Properties predicted by machine learning for materials that may not exist:

| Compound | Symmetry | System | Theory | Remark | Ionization potential [eV] |
|---|---|---|---|---|---|
| SiSe2(10-1) slab | P2 | - | ML-DFT-r2SCAN | - | 6.00 |
| Cs2NaC6N9(0001) slab | P63/m | - | ML-DFT-r2SCAN | - | 5.67 |
| Sr2MgS3 | Cmc21 | (010) surface | ML-r2SCAN+rVV10 | - | 4.69 |
| Ti3V10O16(211) slab | Pm-3n | - | ML-r2SCAN+rVV10 | - | 3.39 |
| perovskite ZnGeO3(001) slab | Pnma | - | ML-r2SCAN+U+rVV10 | - | 7.35 |
| Pr3VCu3Sb5(100) slab | I-43d | - | ML-DFT-r2SCAN | 4f levels left out | 4.01 |
| Sc7Ta9ZnO34(100) slab | P1 | - | ML-DFT-r2SCAN | - | 7.19 |
| Bi2Sb4O9(0001) slab | R-3 | - | ML-DFT-r2SCAN | - | 5.09 |
| RbLuPtTeO7(010) slab | Ima2 | - | ML-DFT-r2SCAN | - | 4.73 |
| Hg2CdTe3(100) slab | Cmc21 | - | ML-r2SCAN+rVV10 | - | 5.32 |
| Sr3Fe2O6(001) slab | I4/mmm | - | ML-DFT-r2SCAN | - | 3.82 |
| Zn9O6N2(10-12) slab | P63/mmc | - | ML-DFT-r2SCAN | - | 5.04 |
| BAsS3 | R-3 | (0001) surface | ML-r2SCAN+D4 | - | 5.98 |
| Zn3BeS4(11-20) slab | P3m1 | - | ML-DFT-r2SCAN | - | 6.36 |
| SrHgO2(01-12) slab | R-3m | - | ML-r2SCAN+rVV10 | - | 5.08 |
| LiEuW2O8(010) slab | P2/c | - | ML-DFT-r2SCAN | - | 7.50 |
| Ba2Y2S5(201) slab | P-1 | - | ML-r2SCAN+rVV10 | - | 5.00 |
| Cu2V2O7(101) slab | P1 | - | ML-r2SCAN+U+rVV10 | - | 7.63 |
| In7AsP6(130) slab | Cmc21 | - | ML-r2SCAN+rVV10 | - | 5.36 |
| TlBiP2Se6(10-1) slab | P21 | - | ML-r2SCAN+rVV10 | - | 5.64 |
| Fr2EuCl4(001) slab | Pnma | - | ML-r2SCAN+rVV10 | - | 2.34 |
| AlAsO4(011) slab | C2221 | - | ML-DFT-r2SCAN | - | 8.20 |
| Bi2O2Te(112) slab | I4/mmm | - | ML-r2SCAN+D4 | - | 4.50 |
| ordered Ba1.8Ca1.2ScBiSb2(31-2) slab | C2/m | - | ML-DFT-r2SCAN | - | 3.44 |
| Tb2Zr2O7(120) slab | Pmn21 | - | ML-DFT-r2SCAN | 4f levels left out | 6.02 |
| SiCH4Cl(100) slab | Pbca | - | ML-DFT-r2SCAN | - | 7.09 |
| Sc4Al3Ge3BrO19(112) slab | I-4m2 | - | ML-DFT-r2SCAN | - | 6.74 |
| Ba2Ac2Se5(100) slab | Cmce | - | ML-r2SCAN+rVV10 | - | 4.60 |
| Co(AgF2)3 | R-3 | (10-11) surface | ML-r2SCAN+U+rVV10 | - | 6.66 |
| Mg2Al2O5 | Imma | (010) surface | ML-DFT-r2SCAN | - | 6.15 |
| AgSr2GaS4(110) slab | Pmn21 | - | ML-r2SCAN+rVV10 | - | 4.76 |
| Zn3MoO6 | Pban | (122) surface | ML-DFT-r2SCAN | - | 6.87 |